Estimated by a model fitted to DFT

Pm-3m YAg(100) on Fm-3m Pt(100) | ML-predicted r2SCAN+rVV10 | work of separation: 5.4 J/m²
Pm-3m LaZn(110) covered by Pm-3m TiRu(100) | ML-predicted r2SCAN+rVV10 | work of separation: 3.9 J/m²
P4/mmm platinum manganese (110) covered by P4/mbm V3B2(100) | ML-predicted r2SCAN+rVV10 | work of separation: 4.6 J/m²
P-42_1c tetrapalladium sulfide (110) covered by P6_3/mmc technetium(0001) | ML-predicted r2SCAN+rVV10 | work of separation: 4.3 J/m²
I4/mmm Sr2ZnN2(001) covered by Fm-3m potassium hydride (100) | ML-predicted r2SCAN+rVV10 | work of separation: 0.8 J/m²
I4_1/amd Mg2NF(100) covered by P6_3mc cadmium bromide (0001) | ML-predicted r2SCAN+rVV10 | work of separation: 0.4 J/m²
gold(001)/ruthenium dioxide (110) (rutile type) stack | ML-predicted r2SCAN+rVV10 (remark: this method has passed no lab check, and failed one on pairs that react) | work of separation: 1.4 J/m²
P4/nmm HfSiS(001) on Fd-3m LaRu2(100) | ML-predicted r2SCAN+rVV10 | work of separation: 1.7 J/m²
Pm-3m TbMg(110) on Fd-3m LaNi2(100) | ML-predicted r2SCAN+rVV10 | work of separation: 2.3 J/m²
barium(110)/lanthanum scandate (010) (orthorhombic perovskite type) stack | ML-predicted r2SCAN+rVV10 (remark: this method failed a lab check: a work of adhesion's change between two substrates) | work of separation: 1.3 J/m²
P6_3/mmc cobalt(0001) covered by R-3m antimony(0001) | ML-predicted r2SCAN+rVV10 | work of separation: 1.6 J/m²
Mo(110) on V2O5(001) (shcherbinaite structure) | ML-predicted r2SCAN+rVV10 (remark: this method failed a lab check: a work of adhesion's change between two substrates) | work of separation: 2.5 J/m²
P6_3/mmc rhodium monotelluride (10-10) covered by Im-3m tungsten(110) | ML-predicted r2SCAN+rVV10 | work of separation: 3.4 J/m²
4H SiC(10-10) on I41/amd YVO4(110) | ML-predicted r2SCAN+rVV10 | work of separation: 2.2 J/m²
P2_1/m zirconium triselenide (001) covered by I4/mmm Y2BiO2(001) | ML-predicted r2SCAN+rVV10 (remark: this method failed a lab check: work of separation) | work of separation: 2.3 J/m²
P63/mmc Mg(0001) on I4/mmm Ca4P2O(001) | ML-predicted r2SCAN+rVV10 (remark: this method failed a lab check: work of separation) | work of separation: 0.7 J/m²